- Zn$_{5}$Ta$_{6}$(11$\bar{2}$0) surface [No. 194]: ML-r2SCAN surface energy 2.35 J/m²
- Ga$_{3}$IrNb$_{2}$(10$\bar{1}$0) surface [No. 194]: ML-r2SCAN surface energy 1.71 J/m²
- InPtZr(100) surface [No. 216]: ML-r2SCAN surface energy 1.48 J/m²
- Gd$_{16}$O$_{21}$(11$\bar{2}$6) surface [No. 146]: ML-r2SCAN surface energy 1.01 J/m²
- FeZrHf$_{6}$(20$\bar{2}$1) surface [No. 187]: ML-r2SCAN surface energy 1.91 J/m²
- AgTl$_{9}$Ge$_{2}$C$_{2}$S$_{13}$(10$\bar{1}$4) surface [No. 166]: ML-r2SCAN+rVV10 surface energy 0.29 J/m²
- IrRh$_{4}$Hf(113) surface [No. 123]: ML-r2SCAN surface energy 2.39 J/m²
- MoNb$_{2}$ON$_{2}$(111) surface [No. 38]: ML-r2SCAN surface energy 2.22 J/m²